ML-DFT (r2SCAN) gives Pt4IrZnSc2Ca2 (#64) a K of 120 GPa. ML-DFT (r2SCAN) predicts that Cu9Zn2TlDy (#164) has an elastic constant C44 of 30.4 GPa. ML-DFT (r2SCAN) gives Sr2Ca18Si11 (P-43m) (at 300 K) a phonon thermal conductivity for a grain size of 100 nm of 1.34 W m⁻¹ K⁻¹. ML-revTPSS gives Zn2Au3Ba2 (#63) a volume of 25.1 Å³ per atom. ML-r2SCAN+rVV10 predicts that Te11H13Sb5O6 (#146) has a splitting of the top two valence bands of 0.120 eV. ML-DFT (r2SCAN) predicts that Sr2Cu11Ge4Pd4Pt3 (#1) has a K of 124 GPa. ML-DFT (r2SCAN) gives Zn4AuBa2Ge3 (#119) a longitudinal wave speed c_L of 3.67 km/s. ML-DFT (r2SCAN) predicts that Au4AlYb (#55) has a R at λ = 550 nm of 65.5 %.